ML-r²SCAN+rVV10 with HSE06 band edges predicts that 1L Bi2Te3 supported on Fe(110) (remark: this method failed a lab check) has an electron barrier of -0.71 eV.
ML-r²SCAN+rVV10 with HSE06 band edges predicts that 1L PtSe2 supported on VN(100) (remark: this method failed a lab check) has an electron barrier of 0.52 eV.
ML-r²SCAN+rVV10 with HSE06 band edges gives monolayer MoSi2N4 on CuZn(110) (remark: this method failed a lab check) an electron barrier of 0.86 eV.
ML-r²SCAN+rVV10 with HSE06 band edges gives 1L Sb2Te3 supported on TiTe2 (remark: this method failed a lab check) an electron barrier of 0.39 eV.